Task: estimate the ML-r²SCAN result for Sc5PtGa4 (P4/mmm).
Answer: reflectance (550 nm) 56.9 %